Estimates for ideal, clean interfaces

At the estimated r2SCAN+rVV10 level, tetragonal Mo2B(101)/defect chalcopyrite ZnAl2Se4(100) (remark: this method failed a lab check: work of separation) shows a work of separation of 1.56 J/m².
At the estimated r2SCAN+rVV10 level, monoclinic Nb2O5(100)/tetragonal Ca3BN3(110) shows a work of separation of 1.57 J/m².
According to estimated r2SCAN+rVV10, Pna21 BeSiN2(010) on R-3m La2GeI2(0001) has a work of separation of 0.27 J/m².
At the estimated r2SCAN+rVV10 level, P63/mmc TiSe(10-10) on Pnnm PtO2(010) (remark: this method failed a lab check: work of separation) shows a work of separation of 3.34 J/m².
According to estimated r2SCAN+rVV10, monoclinic Ta2Se3(10-1)/cubic KCl(100) (remark: this method failed a lab check: work of separation) has a work of separation of 0.28 J/m².
According to estimated r2SCAN+rVV10, orthorhombic Cs2S3(110)/tetragonal BaS3(101) has a work of separation of 0.53 J/m².
According to estimated r2SCAN+rVV10, Zr(0001)/tungsten carbide-structured MoC(10−11) (remark: this method has passed no lab check, and failed one on pairs that react) has a work of separation of 4.37 J/m².
At the estimated r2SCAN+rVV10 level, cubic PdCu3(100)/orthorhombic Sn2S3(001) (remark: this method failed a lab check: work of separation) shows a work of separation of 1.55 J/m².
According to estimated r2SCAN+rVV10, tetragonal TiAl(001)/orthorhombic PbO(100) (remark: this method failed a lab check: work of separation) has a work of separation of 1.32 J/m².
At the estimated r2SCAN+rVV10 level, 1T'-MoTe2(001)/orthorhombic Ag2O3(010) (remark: this method failed a lab check: work of separation) shows a work of separation of 1.44 J/m².
At the estimated r2SCAN+rVV10 level, orthorhombic PdS2(001)/tetragonal AgLaOS(001) shows a work of separation of 0.96 J/m².
According to estimated r2SCAN+rVV10, cubic PrB6(111)/orthorhombic Cu3Ge(100) has a work of separation of 1.78 J/m².
At the estimated r2SCAN+rVV10 level, cubic MgAu(111)/trigonal Mg4Ta2O9(0001) (remark: this method failed a lab check: work of separation) shows a work of separation of 0.95 J/m².
At the estimated r2SCAN+rVV10 level, orthorhombic BeSiN2(100)/orthorhombic Si2N2O(100) shows a work of separation of 3.87 J/m².
At the estimated r2SCAN+rVV10 level, P4/mbm Nb3Si2(100) on Cmcm Fe3Al2Si4(010) shows a work of separation of 4.15 J/m².
At the estimated r2SCAN+rVV10 level, cubic SrMg(110)/orthorhombic HfSi(001) shows a work of separation of 1.72 J/m².